# Properties predicted by machine learning for possibly hypothetical materials

| Formula | Symmetry | System | Functional | Remark | Result |
|---|---|---|---|---|---|
| orthorhombic PtSr | Pnma, orthorhombic | - | ML-DFT (r2SCAN) | - | plasma frequency 1.21 eV |
| tetragonal Ga₄Ca₃In | P4/mmm, tetragonal | - | ML-DFT (r2SCAN) | - | plasma frequency 5.97 eV |
| loellingite FeAs₂ (101)/cubic AlAs (100) junction, coincidence cell 2 | - | - | ML-r2SCAN+rVV10 | this method failed a lab check | work of separation 1.94 J/m² |
| tetragonal Zn₁₀FeGe₁₈Bi₁₂B₈Pd₁₀ | P4/nmm, tetragonal | - | ML-DFT (r2SCAN) | - | estimated band gap 0.00 eV |
| orthorhombic Ru₃Cu₂Sr | Pmn2₁, orthorhombic | - | ML-DFT (r2SCAN) | - | phonon-limited resistivity at 300 K 43.6 μΩ cm |
| monoclinic V₂Ni₂S₇ | P2₁/c, monoclinic | native vanadium interstitial | ML-r2SCAN with HSE06 band edges | further charges may be stable | transition level above valence band (0/-1) 1.27 eV |
| Sc8Zr | I4/mmm | (112) surface | ML-DFT (r2SCAN) | - | work function 3.30 eV |
| tetragonal In₂MgSiN₄ | I4̄2m, tetragonal | - | ML-DFT (r2SCAN) | - | static permittivity 10.1 |
| Au₃Cu/Si (111) metal-semiconductor junction, with Se segregated at the interface | - | - | ML-r2SCAN with HSE06 band edges | this method failed a lab check | electron barrier 0.50 eV |
| cubic Ta | Im3̄m, cubic | dilute Cu solute | ML-DFT (r2SCAN) | - | heat of solution from its element 0.69 eV |
| ScNi₂/In₂AsP (110) metal-semiconductor junction | - | - | ML-r2SCAN with HSE06 band edges | this method failed a lab check | electron barrier -0.20 eV |
| (110) orthorhombic PmNaS₂ surface | Fmm2, orthorhombic | - | ML-DFT (r2SCAN) | 4f levels left out | ionization energy 5.26 eV |
| rhombohedral IrSrF₆ | R3̄, rhombohedral | - | ML-PBEsol+U | without LO-TO splitting | top optical phonon 611 cm-1 |
| hexagonal Ir₁₈Cu₅Cr₃Ta₃Zr | P6̄m2, hexagonal | - | ML-DFT (r2SCAN) | - | bulk modulus 284 GPa |
| monoclinic N₁₄H₁₀O₄ | P2/c, monoclinic | - | ML-r2SCAN+rVV10 | - | hole mass 8.9 m_e |
| monolayer PtS2 on Cu(110) | - | - | ML-r2SCAN+rVV10 with HSE06 band edges | this method failed a lab check | electron barrier 0.99 eV |